Estimates, from a fitted model

Columns: ML-estimated formation enthalpy [eV/atom]; ML-estimated temperature of fusion [kelvins]; ML-estimated Debye temperature [K]; ML-estimated bulk modulus K [GPa]; ML-estimated volume per atom [Å³]
TlSi2Br9 -0.98 390 117 10.2 33.9
Rb2TiMnO5 -2.42 1500 349 63 15.87
Li4ClO4N (Pnma) -1.48 790 400 31.9 11.72
Er4TaO7Cl3 -3.45 1900 328 97 14.99
Al2As3 -0.45 1200 343 65 21.6
Ce2Sb6O19 -2.05 1600 451 137 12.87
RbFeI4 -0.82 670 105 11.1 41.1
CoS0.8633Te0.0267 -0.50 1500 425 113 14.45